PbTiO3/LaScO3 heterostructure, coherently strained to (001)-oriented PrScO3
functional: an ML model of a dielectric-dependent hybrid + SOC
remark: this method failed a lab check
band offset CBM(LaScO3) − CBM(PbTiO3): 2.78 eV

La0.5Y0.5ScO3/AgTaO3 heterostructure, coherently strained to (001)-oriented Sr0.5Pb0.5TiO3
functional: an ML model of a dielectric-dependent hybrid + SOC
remark: this method failed a lab check
band offset CBM(AgTaO3) − CBM(La0.5Y0.5ScO3): -2.51 eV

β-In0.5Ga1.5O3/β-Al0.75Ga1.25O3 heterostructure, coherently strained to (010)-oriented β-In0.25Ga1.75O3
functional: an ML model of a dielectric-dependent hybrid + SOC
remark: this method failed a lab check
band offset CBM(β-Al0.75Ga1.25O3) − CBM(β-In0.5Ga1.5O3): 1.13 eV

BaHf0.5Ti0.5O3/BaHf0.5Sn0.5O3 heterostructure, coherently strained to (001)-oriented PrScO3
functional: an ML model of a dielectric-dependent hybrid + SOC
remark: this method failed a lab check
band offset CBM(BaHf0.5Sn0.5O3) − CBM(BaHf0.5Ti0.5O3): 2.15 eV

BaSnO3/SrZrO3 on BaZrO3(001)
functional: an ML model of a dielectric-dependent hybrid + SOC
remark: this method failed a lab check
band offset CBM(SrZrO3) − CBM(BaSnO3): 2.94 eV

BaHf0.5Ge0.5O3/PbSnO3 heterostructure, coherently strained to (001)-oriented PbHf0.75Ti0.25O3
functional: an ML model of a dielectric-dependent hybrid + SOC
remark: this method failed a lab check
band offset CBM(PbSnO3) − CBM(BaHf0.5Ge0.5O3): -2.49 eV

Ba0.5Pb0.5TiO3/YInO3 heterostructure, coherently strained to (001)-oriented Ba0.5Pb0.5Zr0.5Ge0.5O3
functional: an ML model of a dielectric-dependent hybrid + SOC
remark: this method failed a lab check
band offset CBM(YInO3) − CBM(Ba0.5Pb0.5TiO3): 1.47 eV

LaGaO3/SrSn0.5Ti0.5O3 heterostructure, coherently strained to (001)-oriented SrTiO3
functional: an ML model of a dielectric-dependent hybrid + SOC
remark: this method failed a lab check
band offset CBM(SrSn0.5Ti0.5O3) − CBM(LaGaO3): -0.61 eV

PbHf0.25Sn0.75O3/SrHfO3 heterostructure, coherently strained to (001)-oriented LaGaO3
functional: an ML model of a dielectric-dependent hybrid + SOC
remark: this method failed a lab check
band offset CBM(SrHfO3) − CBM(PbHf0.25Sn0.75O3): 2.02 eV

Sr0.5Ca0.5TiO3/KTaO3 heterostructure, coherently strained to (001)-oriented SrTiO3
functional: an ML model of a dielectric-dependent hybrid + SOC
remark: this method failed a lab check
band offset CBM(KTaO3) − CBM(Sr0.5Ca0.5TiO3): -0.19 eV

β-Al0.75In0.5Ga0.75O3/β-Al0.75Ga1.25O3 heterostructure, coherently strained to (001)-oriented β-Al0.75In0.5Ga0.75O3
functional: an ML model of a dielectric-dependent hybrid + SOC
remark: this method failed a lab check
band offset CBM(β-Al0.75Ga1.25O3) − CBM(β-Al0.75In0.5Ga0.75O3): 0.44 eV

YScO3/La0.5Bi0.5ScO3 on Ba0.5Pb0.5TiO3(001)
functional: an ML model of a dielectric-dependent hybrid + SOC
remark: this method failed a lab check
band offset CBM(La0.5Bi0.5ScO3) − CBM(YScO3): -2.03 eV

β-Al1.25In0.5Ga0.25O3/β-Al1.5Ga0.5O3 heterostructure, coherently strained to (−201)-oriented β-Al0.25Ga1.75O3
functional: an ML model of a dielectric-dependent hybrid + SOC
remark: this method failed a lab check
band offset CBM(β-Al1.5Ga0.5O3) − CBM(β-Al1.25In0.5Ga0.25O3): 0.64 eV

Sr0.5Pb0.5TiO3/CaSnO3 heterostructure, coherently strained to (001)-oriented Ba0.5Ca0.5TiO3
functional: an ML model of a dielectric-dependent hybrid + SOC
remark: this method failed a lab check
band offset CBM(CaSnO3) − CBM(Sr0.5Pb0.5TiO3): 0.63 eV

β-Al0.75In0.5Ga0.75O3/β-Ga2O3 heterostructure, coherently strained to (010)-oriented β-Al1.5Ga0.5O3
functional: an ML model of a dielectric-dependent hybrid + SOC
remark: this method failed a lab check
band offset CBM(β-Ga2O3) − CBM(β-Al0.75In0.5Ga0.75O3): 0.15 eV

β-Al1.25Ga0.75O3/β-Al0.75Ga1.25O3 heterostructure, coherently strained to (−201)-oriented β-Ga2O3
functional: an ML model of a dielectric-dependent hybrid + SOC
remark: this method failed a lab check
band offset CBM(β-Al0.75Ga1.25O3) − CBM(β-Al1.25Ga0.75O3): -0.45 eV

BiScO3/PbZr0.25Ti0.75O3 on SrTiO3(001)
functional: an ML model of a dielectric-dependent hybrid + SOC
remark: this method failed a lab check
band offset CBM(PbZr0.25Ti0.75O3) − CBM(BiScO3): -1.02 eV

La0.5Y0.5Al0.25Sc0.75O3/K0.5Ag0.5NbO3 on NdScO3(001)
functional: an ML model of a dielectric-dependent hybrid + SOC
remark: this method failed a lab check
band offset CBM(K0.5Ag0.5NbO3) − CBM(La0.5Y0.5Al0.25Sc0.75O3): -3.22 eV

LaScO3/Ba0.5Ca0.5HfO3 heterostructure, coherently strained to (001)-oriented CaZrO3
functional: an ML model of a dielectric-dependent hybrid + SOC
remark: this method failed a lab check
band offset CBM(Ba0.5Ca0.5HfO3) − CBM(LaScO3): -0.79 eV

NaNb0.75Sb0.25O3/BaHf0.75Sn0.25O3 heterostructure, coherently strained to (001)-oriented PbSn0.5Ti0.5O3
functional: an ML model of a dielectric-dependent hybrid + SOC
remark: this method failed a lab check
band offset CBM(BaHf0.75Sn0.25O3) − CBM(NaNb0.75Sb0.25O3): 2.58 eV

SrHfO3/SrHfO3 heterostructure, coherently strained to (001)-oriented BiInO3
functional: an ML model of a dielectric-dependent hybrid + SOC
remark: this method failed a lab check
band offset CBM(second layer) − CBM(first layer): -0.05 eV

BaZr0.25Ti0.75O3/La0.5Y0.5ScO3 heterostructure, coherently strained to (001)-oriented PbHf0.75Sn0.25O3
functional: an ML model of a dielectric-dependent hybrid + SOC
remark: this method failed a lab check
band offset CBM(La0.5Y0.5ScO3) − CBM(BaZr0.25Ti0.75O3): 2.60 eV

AgTaO3/Ba0.5Pb0.5TiO3 heterostructure, coherently strained to (001)-oriented SrZr0.75Sn0.25O3
functional: an ML model of a dielectric-dependent hybrid + SOC
remark: this method failed a lab check
band offset CBM(Ba0.5Pb0.5TiO3) − CBM(AgTaO3): -0.38 eV

β-Al0.25In0.25Ga1.5O3/β-Al1.5In0.5O3 heterostructure, coherently strained to (−201)-oriented β-AlLuO3
functional: an ML model of a dielectric-dependent hybrid + SOC
remark: this method failed a lab check
band offset CBM(β-Al1.5In0.5O3) − CBM(β-Al0.25In0.25Ga1.5O3): 0.88 eV

Ba0.5Pb0.5TiO3/LaAl0.5Y0.5O3 on LaAl0.75Sc0.25O3(001)
functional: an ML model of a dielectric-dependent hybrid + SOC
remark: this method failed a lab check
band offset CBM(LaAl0.5Y0.5O3) − CBM(Ba0.5Pb0.5TiO3): 3.27 eV

β-Ga2O3/β-Al0.25Ga1.75O3 heterostructure, coherently strained to (010)-oriented β-ScGaO3
functional: an ML model of a dielectric-dependent hybrid + SOC
remark: this method failed a lab check
band offset CBM(β-Al0.25Ga1.75O3) − CBM(β-Ga2O3): 0.27 eV

β-Al1.5Ga0.5O3/β-Ga2O3 heterostructure, coherently strained to (001)-oriented β-AlInO3
functional: an ML model of a dielectric-dependent hybrid + SOC
remark: this method failed a lab check
band offset CBM(β-Ga2O3) − CBM(β-Al1.5Ga0.5O3): -1.23 eV

Sr0.5Pb0.5Hf0.5Sn0.5O3/SrSnO3 heterostructure, coherently strained to (001)-oriented Ba0.5Pb0.5TiO3
functional: an ML model of a dielectric-dependent hybrid + SOC
remark: this method failed a lab check
band offset CBM(SrSnO3) − CBM(Sr0.5Pb0.5Hf0.5Sn0.5O3): -1.03 eV

SrZr0.75Sn0.25O3/SrZr0.25Ti0.75O3 heterostructure, coherently strained to (001)-oriented KTa0.25Nb0.75O3
functional: an ML model of a dielectric-dependent hybrid + SOC
remark: this method failed a lab check
band offset CBM(SrZr0.25Ti0.75O3) − CBM(SrZr0.75Sn0.25O3): -2.09 eV

β-AlGaO3/β-Al0.75In0.5Ga0.75O3 heterostructure, coherently strained to (010)-oriented β-Al1.5Ga0.5O3
functional: an ML model of a dielectric-dependent hybrid + SOC
remark: this method failed a lab check
band offset CBM(β-Al0.75In0.5Ga0.75O3) − CBM(β-AlGaO3): -1.35 eV

β-AlGaO3/β-Al0.25In0.25Ga1.5O3 heterostructure, coherently strained to (001)-oriented β-AlGaO3
functional: an ML model of a dielectric-dependent hybrid + SOC
remark: this method failed a lab check
band offset CBM(β-Al0.25In0.25Ga1.5O3) − CBM(β-AlGaO3): -1.04 eV

AgSbO3/LaAl0.5Sc0.5O3 heterostructure, coherently strained to (001)-oriented NaTa0.5Sb0.5O3
functional: an ML model of a dielectric-dependent hybrid + SOC
remark: this method failed a lab check
band offset CBM(LaAl0.5Sc0.5O3) − CBM(AgSbO3): 3.95 eV